{"compound": "film of SmRh(110) on IrP3(110), fit 2", "method": "ML-r2SCAN+rVV10 with HSE06 band edges", "remark": "this method failed a lab check; 4f levels left out", "electron barrier [eV]": 1.03}
{"compound": "film of ZrTe2(0001) on Ba3W2O9(11-23)", "method": "ML-r2SCAN+rVV10 with HSE06 band edges", "remark": "this method failed a lab check", "electron barrier [eV]": 2.49}
{"compound": "film of ThSe(100) on InGa3N4(010) [wurtzite (11-20)]", "method": "ML-r2SCAN+rVV10 with HSE06 band edges", "remark": "this method failed a lab check", "electron barrier [eV]": 0.13}
{"compound": "Fm-3m Th(111) on Pca21 ZrO2(210)", "method": "ML-r2SCAN+rVV10 with HSE06 band edges", "remark": "this method failed a lab check", "electron barrier [eV]": 0.96}
{"compound": "I4/mcm W5Si3(110) on P-43m Cu3NbS4(110)", "method": "ML-r2SCAN+rVV10 with HSE06 band edges", "remark": "this method failed a lab check", "electron barrier [eV]": 1.07}
{"compound": "film of NbAs(001) on SrS(100)", "method": "ML-r2SCAN+rVV10 with HSE06 band edges", "remark": "this method failed a lab check", "electron barrier [eV]": 0.37}
{"compound": "film of cubic La(111) on MoO3(100)", "method": "ML-r2SCAN+rVV10 with HSE06 band edges", "remark": "this method failed a lab check", "electron barrier [eV]": 0.16}
{"compound": "film of Mo(110) on In4Sn3O12(01-1)", "method": "ML-r2SCAN+rVV10 with HSE06 band edges", "remark": "this method failed a lab check", "electron barrier [eV]": -0.64}
{"compound": "Fm-3m Ag(110) on Fm-3m BaSe(100)", "method": "ML-r2SCAN+rVV10 with HSE06 band edges", "remark": "this method failed a lab check", "electron barrier [eV]": 0.63}
{"compound": "film of Zr5Te4(110) on InGaN2(010) [wurtzite (10-10)]", "method": "ML-r2SCAN+rVV10 with HSE06 band edges", "remark": "this method failed a lab check", "electron barrier [eV]": -0.03}
{"compound": "film of Os(0001) on MgO(100)", "method": "ML-r2SCAN+rVV10 with HSE06 band edges", "remark": "this method failed a lab check", "electron barrier [eV]": 3.91}
{"compound": "P6/mmm VB2(10-12) on F-43m BP(100)", "method": "ML-r2SCAN+rVV10 with HSE06 band edges", "remark": "this method failed a lab check", "electron barrier [eV]": 1.15}
{"compound": "film of ZrSi2(010) on ZnTe(100), fit 2", "method": "ML-r2SCAN+rVV10 with HSE06 band edges", "remark": "this method failed a lab check", "electron barrier [eV]": 1.17}
{"compound": "film of Ti3Al(10-10) on Ca3VN3(010)", "method": "ML-r2SCAN+rVV10 with HSE06 band edges", "remark": "this method failed a lab check", "electron barrier [eV]": 0.42}
{"compound": "P6/mmm ThNi2(10-11) on C2/m MgV2O6(001)", "method": "ML-r2SCAN+rVV10 with HSE06 band edges", "remark": "this method failed a lab check", "electron barrier [eV]": 0.50}
{"compound": "Pnnm CuSe2(101) on Ibam Ba2ZnBi2(110)", "method": "ML-r2SCAN+rVV10 with HSE06 band edges", "remark": "this method failed a lab check", "electron barrier [eV]": 0.48}
{"compound": "film of Sn(100) on Ca3Ti2O7(100)", "method": "ML-r2SCAN+rVV10 with HSE06 band edges", "remark": "this method failed a lab check", "electron barrier [eV]": 0.55}
{"compound": "film of Au(111) on hexagonal Ge3N4(10-10)", "method": "ML-r2SCAN+rVV10 with HSE06 band edges", "remark": "this method failed a lab check", "electron barrier [eV]": 2.32}
{"compound": "Fm-3m Pt(111) on Cmce Ba2PdF6(100)", "method": "ML-r2SCAN+rVV10 with HSE06 band edges", "remark": "this method failed a lab check", "electron barrier [eV]": 1.47}
{"compound": "film of PdSb2(100) on Ho2O3(100)", "method": "ML-r2SCAN+rVV10 with HSE06 band edges", "remark": "this method failed a lab check; 4f levels left out", "electron barrier [eV]": 2.32}
{"compound": "film of TiIr3(100) on InAs(110)", "method": "ML-r2SCAN+rVV10 with HSE06 band edges", "remark": "this method failed a lab check", "electron barrier [eV]": -0.46}
{"compound": "Pm-3m NdZn(100) on P21/c Ba2Bi2O5(100)", "method": "ML-r2SCAN+rVV10 with HSE06 band edges", "remark": "this method failed a lab check; 4f levels left out", "electron barrier [eV]": 0.33}
{"compound": "film of TiAlN2(001) [rock salt (100)] on CaI2(0001)", "method": "ML-r2SCAN+rVV10 with HSE06 band edges", "remark": "this method failed a lab check", "electron barrier [eV]": 0.21}
{"compound": "P63/mmc Cr2AlC(10-10) on Fm-3m PbSe(110), fit 2", "method": "ML-r2SCAN+rVV10 with HSE06 band edges", "remark": "this method failed a lab check", "electron barrier [eV]": -0.34}